* Ar2TlAsSe6 (Cc): ML-r²SCAN+rVV10 shifted to the HSE06 gap predicted absorption threshold measured from the band-gap energy 0.16 eV
* sodium beryllium molybdenum oxide NaBe$_3$MoO$_6$ (C2/c, no. 15): ML-r²SCAN+U shifted to the HSE06 gap predicted absorption threshold measured from the band-gap energy 0.19 eV
* zirconium titanium beryllium oxide ZrTi$_4$BeO$_6$ (C222$_1$, no. 20): ML-r²SCAN shifted to the HSE06 gap predicted absorption threshold measured from the band-gap energy 0.22 eV
* rubidium lead uranium telluride Rb$_2$PbUTe$_4$ (P$\bar{1}$, no. 2): ML-r²SCAN+rVV10 shifted to the HSE06 gap predicted absorption threshold measured from the band-gap energy 0.28 eV
* BP6O14 (P21/c): ML-r²SCAN shifted to the HSE06 gap predicted absorption threshold measured from the band-gap energy 0.07 eV
* calcium stannate (CaSnO$_3$) (R$\bar{3}$, no. 148): ML-r²SCAN shifted to the HSE06 gap predicted absorption threshold measured from the band-gap energy 0.24 eV
* barium strontium platinum sulfide Ba$_{24}$Sr$_{16}$Pt$_{15}$S$_{25}$ (P4/mmm, no. 123): ML-r²SCAN shifted to the HSE06 gap predicted absorption threshold measured from the band-gap energy 0.24 eV
* AgLi5F6 (C2/m): ML-r²SCAN shifted to the HSE06 gap predicted absorption threshold measured from the band-gap energy 1.09 eV
* strontium silver sulfide SrAg$_2$S$_2$ (I4$_1$/amd, no. 141): ML-r²SCAN+rVV10 shifted to the HSE06 gap predicted absorption threshold measured from the band-gap energy 0.11 eV
* NaCaLaH6 (P3): ML-r²SCAN shifted to the HSE06 gap predicted absorption threshold measured from the band-gap energy 0.30 eV
* K$_3$Cr(CN)$_6$ (P2$_1$/c, no. 14): ML-r²SCAN shifted to the HSE06 gap predicted absorption threshold measured from the band-gap energy 0.08 eV
* LiNd2AgGe2Se8 (C2/c): ML-r²SCAN+rVV10 shifted to the HSE06 gap (remark: 4f levels left out) predicted absorption threshold measured from the band-gap energy 0.24 eV
* Cu$_2$GeSe$_2$O (Cmc2$_1$, no. 36): ML-r²SCAN shifted to the HSE06 gap predicted absorption threshold measured from the band-gap energy 0.13 eV
* ruthenium disulfide (RuS$_2$) (Pm, no. 6): ML-r²SCAN shifted to the HSE06 gap predicted absorption threshold measured from the band-gap energy 0.64 eV
* Zn$_3$SiO$_4$F$_2$ (Pnma, no. 62): ML-r²SCAN+U shifted to the HSE06 gap predicted absorption threshold measured from the band-gap energy 0.89 eV
* TiIrBi intermetallic (F$\bar{4}$3m, no. 216): ML-r²SCAN shifted to the HSE06 gap predicted absorption threshold measured from the band-gap energy 0.13 eV
* Mg3CdSe4 (P-43m): ML-r²SCAN+rVV10 shifted to the HSE06 gap predicted absorption threshold measured from the band-gap energy 0.02 eV
* BaBi2Se4 (R-3m): ML-r²SCAN shifted to the HSE06 gap with spin–orbit coupling predicted absorption threshold measured from the band-gap energy 0.23 eV
* La$_7$MgAs$_8$S$_{16}$ (P1, no. 1): ML-r²SCAN+rVV10 shifted to the HSE06 gap predicted absorption threshold measured from the band-gap energy 0.32 eV
* potassium titanium iodide K$_3$Ti$_2$I$_9$ (P2$_1$, no. 4): ML-r²SCAN+U+rVV10 shifted to the HSE06 gap predicted absorption threshold measured from the band-gap energy 0.09 eV
* lutetium aluminum oxide LuAl$_3$O$_6$ (Pbca, no. 61): ML-r²SCAN shifted to the HSE06 gap predicted absorption threshold measured from the band-gap energy 0.22 eV
* yttrium lutetium sulfide YLu$_3$S$_6$ (P2$_1$/m, no. 11): ML-r²SCAN shifted to the HSE06 gap predicted absorption threshold measured from the band-gap energy 0.80 eV
* magnesium sodium fluoride MgNa$_6$F$_8$ (R$\bar{3}$, no. 148): ML-r²SCAN shifted to the HSE06 gap predicted absorption threshold measured from the band-gap energy 0.01 eV
* SrCaZnAsN (Cmc2$_1$, no. 36): ML-r²SCAN shifted to the HSE06 gap predicted absorption threshold measured from the band-gap energy 0.17 eV